Machine-learning estimates, not calculations

| Crystal | Method | Remark | Work of separation [J m⁻²] |
|---|---|---|---|
| V₃Si(110) [Pm3̄n]/Ni₃Si(100) [Pm3̄m] | ML-r2SCAN+rVV10 | - | 5.14 |
| Nb(110) [Im3̄m]/Ge₃N₄(101̄0) [P31c] | ML-r2SCAN+rVV10 | this method failed a lab check: work of separation | 4.44 |
| La(100) [Fm3̄m]/TaSb₂(201̄) [C2/m] | ML-r2SCAN+rVV10 | - | 2.51 |
| Pm-3m YbIn(100) on Fm-3m Cs2PbCl6(100) | ML-r2SCAN+rVV10 | this method failed a lab check: work of separation | 2.22 |
| TaSe₃(001) [P2₁/m]/Rb₂TeCl₆(110) [Fm3̄m] | ML-r2SCAN+rVV10 | this method failed a lab check: work of separation | 0.23 |
| Pm-3m Ti3InN(111) on Fm-3m Cu(111) | ML-r2SCAN+rVV10 | - | 3.43 |
| TmAu(100) [Pm3̄m]/SiC(110) [F4̄3m] | ML-r2SCAN+rVV10 | this method failed a lab check: work of separation | 3.47 |
| MoP(101̄1) [P6̄m2]/KLaO₂(101̄4) [R3̄m] | ML-r2SCAN+rVV10 | this method failed a lab check: work of separation | 0.98 |
| Na₂HgO₂(001) [I4/mmm]/LaNbO₄(110) [C2/c] | ML-r2SCAN+rVV10 | - | 0.8 |
| InP(110) [F4̄3m]/RbNdSe₂(0001) [R3̄m] | ML-r2SCAN+rVV10 | - | 0.23 |
| LaAlO₃(0001) [R3̄c]/B₆O(0001) [R3̄m] | ML-r2SCAN+rVV10 | - | 2.56 |
| CrO₂(100) [P4₂/mnm]/TiSe(101̄0) [P6₃/mmc] | ML-r2SCAN+rVV10 | - | 2.24 |
| Ir(111) [Fm3̄m]/CrB₄(100) [Pnnm] | ML-r2SCAN+rVV10 | - | 4.78 |
| Fe(110) on Ca-ended orthorhombic perovskite-structured CaSnO₃(010) | ML-r2SCAN+rVV10 | this method failed a lab check: a work of adhesion's change between two substrates | 1.18 |
| YPd₃(100) [Pm3̄m]/TaRu(101) [P4/mmm] | ML-r2SCAN+rVV10 | - | 4.08 |
| CuSe₂(010) [Pnnm]/PtS₂(0001) [P3̄m1] | ML-r2SCAN+rVV10 | this method failed a lab check: work of separation | 0.27 |
| Co₂MnSi(111) [Fm3̄m]/PtTe(0001) [R3̄m] | ML-r2SCAN+rVV10 | - | 2.5 |
| Ag(111) [Fm3̄m]/Sr₄As₂O(001) [I4/mmm] | ML-r2SCAN+rVV10 | this method failed a lab check: work of separation | 1.01 |
| Ru(0001) [P6₃/mmc]/In(110) [I4/mmm] | ML-r2SCAN+rVV10 | - | 2.89 |
| Nb₃Sn(111) [Pm3̄n]/SrCuAs(0001) [P6₃/mmc] | ML-r2SCAN+rVV10 | this method failed a lab check: work of separation | 1.93 |
| Sr₃SiO(010) [Pnma]/Ba₂OTe(001) [P4/nmm] | ML-r2SCAN+rVV10 | - | 0.67 |
| KCl(100) [Fm3̄m]/BP(100) [F4̄3m] | ML-r2SCAN+rVV10 | - | 0.2 |
| Ta₅N₆(0001) [P6₃/mcm]/W(110) [Im3̄m] | ML-r2SCAN+rVV10 | - | 2.96 |
| Al(111) [Fm3̄m]/CuTe(001) [Pmmn] | ML-r2SCAN+rVV10 | - | 0.45 |
| Ti₂C(111) [Fd3̄m]/Hf₃Ge₂(111) [P4/mbm] | ML-r2SCAN+rVV10 | - | 4.26 |
| Nb₃Al₂C(100) [P4₁32]/ZrS(001) [P4/nmm] | ML-r2SCAN+rVV10 | - | 2.24 |
| ThNi₂(101̄0) [P6/mmm]/Re(0001) [P6₃/mmc] | ML-r2SCAN+rVV10 | - | 4.21 |
| InGaO₃(0001) [P6₃/mmc]/WSe₂(0001) [P6₃/mmc] | ML-r2SCAN+rVV10 | - | 0.23 |
| Pd₂Si(0001) [P6̄2m]/Sn(100) [I4₁/amd] | ML-r2SCAN+rVV10 | - | 2.07 |
| TbZn(100) [Pm3̄m]/HfMo₂(110) [Fd3̄m] | ML-r2SCAN+rVV10 | - | 3.74 |
| ZrTe₃(001) [P2₁/m]/P₂O₅(100) [Pnma] | ML-r2SCAN+rVV10 | this method failed a lab check: work of separation | 0.19 |
| C(0001) [P6₃/mmc]/NbSb₂(201̄) [C2/m] | ML-r2SCAN+rVV10 | - | 0.38 |